LaSi on an amorphous Al2O3 substrate
functional: ML-DFT-r2SCAN
remark: a learned potential made the glass; this method failed a lab check
effective work function: 3.37 eV